Surrogate-model predictions

Task: estimate the estimated HSE06 result for the Ga_Zr-In_Zr pair in monoclinic ZrO2.
Answer: energy released by the reaction Ga_Zr(0) + In_Zr(0) → Ga_Zr–In_Zr(0) 1.36 eV